These calculated values have been blurred a little, so none is exact

{"compound": "zinc-blende GaSb", "system": "Be_Ga-Ga_Sb pair", "method": "approximate HSE06", "remark": "Ga_Sb(0) may not be converged", "binding energy (positive if they attract) (Be_Ga(-1) + Ga_Sb(0) → Be_Ga–Ga_Sb(-1)) [eV]": 0.05}